Calculated results with some random noise added

With approximate HSE, we obtain for C on O's site next to W on Hf's site in monoclinic HfO2 (P21/c) (remark: some electrons of C_O–W_Hf(-4) may be the host's own; C_O–W_Hf can rearrange into a lower defect) a transition level above valence band (-3/-4) of 5.84 eV.